A fitted model's guesses.

We ran ML-r²SCAN on Au8CuAl2 (#63) and found that its imaginary dielectric function ε2 (interband only) at 0.5 eV is 118.
We ran ML-r2SCAN+rVV10 on SrPb2Bi2 (#63) and found that its imaginary dielectric function ε2 (interband only) at 0.5 eV is 98.
When La3IrGe3 (C2/m) is calculated with ML-r²SCAN, the imaginary dielectric function ε2 (interband only) at 0.5 eV is 50.
We ran ML-r²SCAN on InAg16Ir (#44) and found that its imaginary dielectric function ε2 (interband only) at 0.5 eV is 123.
When AuNi4Sn5 (#12) is calculated with ML-r²SCAN, the imaginary dielectric function ε2 (interband only) at 0.5 eV is 71.
When TbScC2 (Pnma) is calculated with ML-r²SCAN, the imaginary dielectric function ε2 (interband only) at 0.5 eV is 29.3.
We ran ML-r²SCAN on Ca2Au3In (Imm2) and found that its imaginary dielectric function ε2 (interband only) at 0.5 eV is 62.
When Mg3Zr4ZnCuSb3 (#166) is calculated with ML-r²SCAN, the imaginary dielectric function ε2 (interband only) at 0.5 eV is 29.6.